These calculated values have been blurred a little, so none is exact.

Approximate r2SCAN segregation energy per defect for the Σ3(112) iridium grain boundary with hydrogen in interstice 1 and silicon replacing the host atom at the tight site: about 0.01 eV.
Estimated segregation energy per defect for a Σ27(115) grain boundary in Co with B for its tight atom (approximate r²SCAN (VASP, cutoff ev: 450, mesh ang: 32)): -2.14 eV.
Approximate r2SCAN puts the segregation energy per defect for a Σ7(123) grain boundary in Mo with its roomy atom taken out and its tight atom taken out at about -2.78 eV.
Approximate r²SCAN (VASP, on a learned potential's structure, coarse mesh) | the (134) Σ13 coincidence-site-lattice boundary of molybdenum with an interstitial oxygen atom in hole 1 | segregation energy per defect | -2.4 eV
